Calculated results with some random noise added

## monoclinic ZrO2 (P21/c), nearest-neighbour configuration of Si on the Zr sublattice and a single Ga atom replacing Zr
approximate HSE06 results
remark: the host may rearrange around Ga_Zr–Si_Zr(+1); the host may rearrange around Ga_Zr–Si_Zr(+2)
+2/+1 level relative to the VBM: 0.06 eV

## wurtzite GaN, C on N's site next to F on N's site
approximate HSE06 results
thermodynamic charge transition level (+2/+1) from the valence band: 0.06 eV

## monoclinic HfO2, nearest-neighbour configuration of Ba occupying one Hf site and the Ta-on-Hf substitution
approximate HSE06 results
remark: the host may rearrange around Ba_Hf–Ta_Hf(+2); a lower state of Ba_Hf–Ta_Hf(+2) may be missing; the host may rearrange around Ba_Hf–Ta_Hf(+1)
energy of the +2/+1 transition above the valence band top: 0.71 eV

## 4H-SiC, P substituting for C neighboring vanadium substituting for Si
approximate HSE06 results
(2+/1+) level relative to the valence band maximum: 0.6 eV

## β-Ga2O3 (C2/m), Ca on the Ga sublattice and a single C atom replacing O on neighbouring sites
approximate HSE06 results
remark: the host may rearrange around C_O–Ca_Ga(+1)
(+1/0) level measured from the valence band maximum: 3.35 eV

## beta-Si3N4, Hf_Si substitution beside boron substituting for silicon
approximate HSE06 results
remark: some electrons of B_Si–Hf_Si(-2) may be the host's own
-1/-2 level, VBM-referenced: 4.55 eV

## zinc-blende InP (F-43m), vacancy of In next to a vacancy of P
approximate HSE06 results
+1/0 level, VBM-referenced: 0.25 eV

## bulk 2H-MoS2, vacant S site as a nearest neighbour of one H atom in an interstitial position
approximate HSE06 results
0/-1 charge-state transition energy above the VBM: 0.44 eV

## Hf0.5Zr0.5O2 in hafnia's polar orthorhombic form, with Hf and Zr in alternate (001) planes, 1NN complex of the V_Hf defect with W occupying one Hf site
approximate HSE06 results
remark: W_Hf–v_Hf can rearrange into a lower defect; a level of W_Hf–v_Hf may be missing
transition level above valence band (-2/-3): 3.61 eV

## diamond cubic Si (Fd-3m), As_Si-S_Si pair
approximate HSE06 results
+1/0 level, VBM-referenced: 0.94 eV

## sinoite (Si2N2O), 1NN complex of the N-on-O substitution with an extra H atom between lattice sites
approximate HSE06 results
ε(+1/0) − E_V: -0.02 eV

## BN (F-43m), nearest-neighbour pair of interstitial H and Be on the B sublattice
approximate HSE06 results
location of ε(0/-2) above the valence band edge: 5.02 eV

## rutile SnO2, carbon replacing an oxygen atom
approximate HSE06 results
remark: C_O(+4) may not be converged; the host may rearrange around C_O(+4)
+4/+2 ionization level above the VBM: 1.65 eV

## rock-salt MgO, Li on Mg's site next to a vacancy of O
approximate HSE06 results
transition level above valence band (0/-1): 4.48 eV